Machine-learning estimates, not calculations

With ML-predicted HSE06, we obtain for In in place of one Zr atom next to substitutional Re on the Zr sublattice in monoclinic ZrO2 (remark: shallow levels aren't counted) a -1/-2 ionization level above the VBM of 4.94 eV.
Calculations on an As atom occupying a N site paired with a Mn interstitial in hexagonal GaN with ML-estimated HSE06 yield a binding energy of the +1 complex of 0.37 eV.